Estimates only: a machine-learned model predicted what each named method would give, and no value below is a calculation or measurement. Some random noise has been added.

In ML-predicted DFT-r2SCAN, the dopant segregation energy (positive if the dopant prefers the semiconductor interior to every interface site) associated with the Ru2Si (Co2Si type)/Ge(111) heterointerface hosting Ti at an interstitial site (remark: an idealized interface) is -3.3 eV.
As for Bi on C's site next to F on C's site in 4H-SiC (P63mc), the pairing energy for neutral pair from neutral constituents (positive means attraction) with ML-predicted DFT-HSE06 comes out at 1.6 eV.
Based on ML-predicted r²SCAN+rVV10, the relaxed work of separation (impurity left on the energetically preferred surface) for TiN(001) on MgO(110) with 9.4e14 C atoms per square centimetre trapped beneath the film (remark: this method failed a lab check: a work of adhesion's change between two substrates) is estimated at 1.0 J/m².
The predicted bulk-to-interface transfer energy (dopant energy at the best interface site minus that in the semiconductor) for a single B interstitial placed at the Nb3Ga-on-Si(111) interface (remark: an idealized interface), using ML-predicted DFT-r2SCAN, is -3.7 eV.
In the case of the Li(110)/Mo2C(111) boundary decorated with 6.1 H atoms per square nanometre (remark: not checked against measurements), the relaxed separation energy per unit area from ML-predicted DFT-r2SCAN is 2.50 J/m².
The pair binding energy (positive if bound) for neutral pair from neutral constituents that ML-predicted DFT-HSE06 assigns to Pt on Si's site next to S on Si's site in zinc-blende SiGe (F-43m, an ordered alloy) is 1.5 eV.
Property: dopant segregation energy; system: the TiAl3 (D022)/Si(111) interface with an extra Au atom between lattice sites (remark: an idealized interface); ML-predicted DFT-r2SCAN value: about -2.93 eV.
In ML-predicted r²SCAN+rVV10, the work of separation (relaxed, with the impurity staying on whichever surface gives the lower energy) associated with CuPd(110) on tetragonal zirconia-type HfO2(101) with O at an areal density of 4.5 nm^-2 trapped beneath the film (remark: this method failed a lab check: a work of adhesion's change between two substrates) is 1.19 J/m².
The short answer is that the ML-predicted r²SCAN+rVV10 relaxed work of separation (impurity left on the energetically preferred surface) for TiN(001) on ε-TaN-type TaN(10-11) with Cl at 1/3 monolayer coverage between them (remark: this method has passed no lab check, and failed one on pairs that react) is 1.0 J/m².
